formula, space group, method, result
Cr₄GaMg, Cmmm, ML-DFT (r2SCAN), D_calc 5.8 g/cm³
Br₅CsNa₂Zn, I4/mcm, ML-r2SCAN+rVV10, predicted Eg (with SOC) 3.9 eV